# Approximate values from a learned model (not simulated directly)

We ran ML-DFT-r2SCAN on a (101) slab of BaGeN (space group P4/nmm) and found that its O adsorption energy (r2SCAN) is -0.73 eV.

When InGeO3 (space group C2/c) is calculated with ML-DFT-HSE06, the predicted energy band gap is 2.66 eV.

When a (0001) slab of Sr2CuO2Cl (space group R-3m) is calculated with ML-DFT-r2SCAN, the VBM depth below vacuum is 5.59 eV.

We ran ML-DFT-r2SCAN on TcNb on amorphous HfO2 (remark: a learned potential made the glass; this method failed a lab check) and found that its effective metal work function is 3.85 eV.

When GaAlSe3 (space group Pnma) is calculated with ML-DFT-HSE06, the predicted energy band gap is 2.82 eV.

We ran ML-DD-RSH-CAM on V_O in RaTm2O4 (space group Cmcm) (remark: further charges may be stable; 4f levels left out) and found that its charge-state transition level (+/0) referenced to the VBM is 5.14 eV.

We ran ML-r²SCAN+rVV10 on a-IGZO (Zn:In:Ga = 67:22:11) (remark: a learned potential made the glass) and found that its mass per unit volume is 5.87 g/cc.

When amorphous titanium niobium tantalum oxide (Nb/(Ti+Nb+Ta) = 0.32, Ta/(Ti+Nb+Ta) = 0.1) is calculated with ML-r²SCAN+rVV10 (remark: a learned potential made the glass), the Young's modulus is 100 GPa.

When the (001) surface of Nb2Ge (space group P4/nmm) is calculated with ML-DFT-r2SCAN, the E_surf is 1.84 J m⁻².

When neutral V_Te in SnSb2Te4 (space group R-3m) (Te-rich growth conditions) is calculated with ML-r²SCAN+rVV10, the energy of formation is 1.66 eV.

When YTaNb3Au2C3 (space group Pca21) is calculated with ML-r²SCAN+rVV10, the B0 is 198 GPa.

We ran ML-r²SCAN+rVV10 on R-3m PtCoO2(0001) on Pbca PdS2(001) (remark: this method failed a lab check) and found that its W_sep is 2.93 J m⁻².

We ran ML-r²SCAN+rVV10 with HSE06 band edges on the SrMg(100) [Pm-3m]/GeSe(100) [Pnma] contact (remark: this method failed a lab check) and found that its Schottky barrier Φn is 0.34 eV.

We ran ML-r²SCAN+rVV10 with HSE06 band edges on Nb(110)/single-layer ZrSe2 (remark: this method failed a lab check) and found that its Schottky barrier Φn is 0.35 eV.

We ran ML-DFT-HSE06 on a-Ge–Sb–Te (17 at.% Ge, 31 at.% Sb and 52 at.% Te) (remark: a learned potential made the glass) and found that its predicted Eg excluding tail states is 1.19 eV.

We ran ML-DFT-r2SCAN on Y8As8PdPt7 (space group I41md) (remark: without LO-TO splitting) and found that its highest phonon wavenumber at q = 0 (without LO–TO splitting) is 247 1/cm.